Estimated by a model fitted to DFT

With ML-predicted HSE06, we obtain for Ta replacing a Hf atom beside a Na atom occupying a Hf site in monoclinic HfO2 in P21/c (remark: shallow levels aren't counted) an energy of the -2/-3 transition above the valence band top of 5.26 eV.

Calculations on a complex of the I-on-Si substitution and an interstitial Cl atom at nearest-neighbour separation in 4H-SiC with ML-predicted HSE06 (remark: shallow levels aren't counted) yield a E(+1/0) − E_VBM of 1.9 eV.